About these data: all values are estimated by a machine-learned model of the named method and are neither calculated nor measured. Some random noise has been added.

For TiSi(210) (FeB structure) covered first with 10.3 S atoms per square nanometre and then with Sb(0001) (remark: this method has passed no lab check, and failed one on pairs that react), the relaxed separation energy per unit area at the surrogate r2SCAN+rVV10 level of theory is 0.29 J/m².
Turning to the Re(0001)/Pb-ended PbTiO3(100) (tetragonal perovskite structure) stack with 1.1e15 atoms/cm² of Cr between the layers (remark: not checked against measurements), the surrogate r2SCAN interfacial work of separation (both surfaces relaxed, impurity retained by the one that binds it more strongly) amounts to about 2.1 J/m².
For the interfacial work of separation for N-ended Ta2N(-12-11) (ε-Fe2N structure) covered first with 7.8 Zr atoms per square nanometre and then with Sr(111) (remark: not checked against measurements), the surrogate r2SCAN value is 1.37 J/m2.
The surrogate r2SCAN+rVV10 work of adhesion (energy per area to part the interface into relaxed surfaces, leaving the impurity where the energy is lower) for the Au(111)/SrF2(111) (fluorite structure) interface with 2.0e14 Cl atoms per square centimetre (remark: this method failed a lab check: a work of adhesion's change between two substrates) is 0.35 J/m2.
Estimated impurity-modified work of separation for NiAl(110) in contact with HfO2(111) (baddeleyite structure) across an interface containing 8.9 N atoms per square nanometre (remark: this method failed a lab check: a work of adhesion's change between two substrates) (surrogate r2SCAN+rVV10): 2.2 J/m2.
For the Tl(0001)/MoSi2(101) (molybdenum disilicide structure) interface after the addition of 12.7 Mg atoms per square nanometre (remark: not checked against measurements), the relaxed interfacial work of separation expected from surrogate r2SCAN is about 0.9 J/m².
Next is Sr-ended orthorhombic perovskite-type SrHfO3(010) covered first with C impurities at 1.0e15 cm⁻² and then with Ti(0001) (remark: this method failed a lab check: a work of adhesion's change between two substrates), where surrogate r2SCAN+rVV10 puts the relaxed adhesion energy (work per area to split the interface, minimized over which surface keeps the impurity) at 0.9 J/m².
For a film of Co(0001) on sinoite-type Si2N2O(110) with F impurities at 9.2e14 cm⁻² at the interface (remark: not checked against measurements), we find the surrogate r2SCAN work of separation to be 0.9 J/m².
